# Approximate values from a learned model for known or invented materials (not simulated directly)

ML-r²SCAN gives intermetallic Mg<sub>2</sub>Ti<sub>2</sub>Ru (space group I4/mmm) an estimated energy band gap of 0.0 eV.